Calculated results with some random noise added

approximate DFT-HSE06 predicts that Al on Ti's site next to Ga on Ti's site in rutile TiO2 (P42/mnm) (remark: sensitive to the host's soft mode; the host may rearrange around Al_Ti–Ga_Ti(+1)) has a transition level below conduction band (+1/0) of 3.02 eV.

approximate DFT-HSE06 gives the N_O-Y_Ge associate in quartz-type germanium dioxide (remark: N_O–Y_Ge(+3) can rearrange into a lower defect; N_O–Y_Ge(+3) may not be converged; N_O–Y_Ge can rearrange into a lower defect; a lower state of N_O–Y_Ge(+3) may be missing; the host may rearrange around N_O(+2); Y_Ge can rearrange into a lower defect; the host may rearrange around Y_Ge(+1)) a binding energy (positive if they attract) (N_O(+2) + Y_Ge(+1) → N_O–Y_Ge(+3)) of 2.15 eV.

approximate DFT-HSE06 gives the Ca_Al-V_N associate in 2H-aluminum nitride a binding energy (positive if they attract) (Ca_Al(0) + v_N(+2) → Ca_Al–v_N(+2)) of 3.14 eV.

approximate DFT-HSE06 predicts that Sb interstitial migration in diamond-cubic silicon (q=+1) (remark: In r2SCAN a form with the displaced host atom further from the guest, or the host further rearranged, lies up to 0.3 eV below the lowest compact form) has a migration barrier (in all three dimensions) of 1.09 eV.

approximate DFT-HSE06 predicts that Ga on Hf's site next to Si on Hf's site in HfZrO4 (Pc) (an ordered alloy) (remark: the host may rearrange around Ga_Hf–Si_Hf(+1)) has a transition level above valence band (+1/0) of 0.8 eV.

approximate DFT-HSE06 gives Ge on Si's site next to P on Si's site in 4H-SiC (P63mc) a binding energy (positive if they attract) (Ge_Si(0) + P_Si(+1) → Ge_Si–P_Si(+1)) of 0.11 eV.

approximate DFT-HSE06 gives the Zr_Hf-Li_i associate in monoclinic hafnium oxide (P2_1/c, monoclinic) (remark: some electrons of Zr_Hf–Li_i(0) may be the host's own; some electrons of Zr_Hf–Li_i(-1) may be the host's own) a transition level above valence band (0/-1) of 5.24 eV.

approximate DFT-HSE06 predicts that diffusion of the Ca_Zn-V_Zn complex in zinc-blende ZnS (q=-2) (remark: The r2SCAN search in 216 sites also met a path whose top is at only about 1.3 eV) has a migration barrier (in all three dimensions) of 1.37 eV.

approximate DFT-HSE06 predicts that the Al_Si-F_O associate in zircon (ZrSiO4) has a binding energy (positive if they attract) (Al_Si(-1) + F_O(+1) → Al_Si–F_O(0)) of 0.98 eV.

approximate DFT-r2SCAN predicts that Ta migration by the interstitial mechanism in ZrO2 (P21/c) (monoclinic, charge +2, unpaired electrons: 1) has a migration barrier (along [1 0 1]) of 2.29 eV.

approximate DFT-HSE06 gives Si on N's site next to interstitial O in β-Si3N4 (P63/m) (remark: Si_N–O_i can rearrange into a lower defect) a transition level above valence band (-1/-3) of 4.86 eV.

approximate DFT-HSE06 predicts that the Na_Ca-Y_Ca associate in calcium fluoride (CaF2) (Fm-3m, cubic) has a binding energy (positive if they attract) (Na_Ca(-1) + Y_Ca(+1) → Na_Ca–Y_Ca(0)) of 0.67 eV.

approximate DFT-HSE06 gives the S_N-V_N associate in α-gallium nitride a binding energy (positive if they attract) (S_N(+1) + v_N(0) → S_N–v_N(+1)) of 0.48 eV.

approximate DFT-HSE06 gives Ge migration by the interstitial mechanism in ZnTe (F-43m) (zinc-blende, charge 0) (remark: The lowest form's or the saddle's largest moves, in the smaller cell and then in HSE06, add up to over 0.8 Å, so HSE06's value is less sure) a migration barrier (in all three dimensions) of 0.63 eV.

approximate DFT-HSE06 predicts that Cl on Se's site next to a vacancy of Se in 2H-WSe2 (P63/mmc) has a binding energy (positive if they attract) (Fermi level at mid-gap) of 0.19 eV.

approximate DFT-HSE06 gives a vacancy of Ga next to a vacancy of O in beta-Ga2O3 (C2/m) (remark: a lower state of v_Ga–v_O(+2) may be missing; v_Ga–v_O can rearrange into a lower defect; v_Ga can rearrange into a lower defect) a binding energy (positive if they attract) (v_Ga(0) + v_O(+2) → v_Ga–v_O(+2)) of 2.24 eV.

approximate DFT-HSE06 gives the Ga_Si-Sn_Si associate in quartz (silica) (P3_221, trigonal) a binding energy (positive if they attract) (Ga_Si(0) + Sn_Si(0) → Ga_Si–Sn_Si(0)) of -0.17 eV.

approximate DFT-r2SCAN gives S interstitial migration in corundum alumina (q=-2) a migration barrier (in all three dimensions) of 2.08 eV.

approximate DFT-HSE06 predicts that the Na_Sr-Na_Sr associate in antiferrodistortive strontium titanate (remark: sensitive to the host's soft mode; the perfect host can distort, which the reference lacks; the host may rearrange around Na_Sr–Na_Sr(0)) has a binding energy (positive if they attract) (between neutral defects) of 0.96 eV.

approximate DFT-HSE06 gives the Sn_Ga-Sn_Ga associate in zinc-blende gallium arsenide a binding energy (positive if they attract) (Fermi level at the conduction band's bottom) of -0.26 eV.

approximate DFT-r2SCAN gives Ti migration by the interstitial mechanism in LaAlO3 (R-3c) (rhombohedral, charge +2) (remark: At the highest saddle the closed shell isn't the lowest electronic state; If the spin changes on the way, to 2 unpaired electrons, the barrier in r2SCAN could be as low as 0.64 eV; If the spin changes on the way, to 2 unpaired electrons, the barrier in HSE06 could be as low as 0.59 eV) a migration barrier (along [1 2 -1]) of 1.58 eV.

approximate DFT-HSE06 predicts that the Si_Hf-H_i associate in hafnon (hafnium silicate) has a transition level above valence band (+2/+1) of 0.59 eV.

approximate DFT-HSE06 predicts that the Hf_La-O_i associate in A-type lanthanum oxide has a binding energy (positive if they attract) (Hf_La(+1) + O_i(-2) → Hf_La–O_i(-1)) of 1.14 eV.

approximate DFT-r2SCAN predicts that Ge migration by the vacancy mechanism in Al (Fm-3m) (fcc, on Al's site, paired with a vacancy of Al) has a migration barrier (in all three dimensions) of 1.3 eV.